Surrogate-model predictions for materials that may not exist (not first-principles results).

crystal; method; remark; interfacial cleavage energy [J/m^2]
Ru(0001) on CoSi(110) (FeSi structure); ML-r2SCAN+rVV10; this method failed a lab check; 4.3
Nb2C (0001)/Ag (111) interface; ML-r2SCAN+rVV10; this method failed a lab check; 3.2
ReB2 (10−10)/Li (110) interface; ML-r2SCAN+rVV10; this method failed a lab check; 2.9
YTaO4 (−111)/Pt (001) interface; ML-r2SCAN+rVV10; this method failed a lab check; 1.1
MgF2 (100)/Al3Sc (111) interface; ML-r2SCAN+rVV10; this method failed a lab check; 0.4
NiGe (210)/Al3Sc (111) interface; ML-r2SCAN+rVV10; this method failed a lab check; 2.3
Na(110) on SrO(110) (rock salt structure); ML-r2SCAN+rVV10; this method failed a lab check; 0.9
B-terminated HfB2 (0001)/Cu (111) interface; ML-r2SCAN+rVV10; this method failed a lab check; 4.1
NiAl(110) on CaWO4(001) (scheelite structure); ML-r2SCAN+rVV10; this method failed a lab check; 0.5
N-terminated Ti3AlN (111)/Au (111) interface; ML-r2SCAN+rVV10; this method failed a lab check; 2.6
Ta3N5 (011)/Cr (110) interface; ML-r2SCAN+rVV10; this method failed a lab check; 2.5
MoSi-terminated Mo5Si3 (110)/Cu3Au (111) interface; ML-r2SCAN+rVV10; this method failed a lab check; 3.4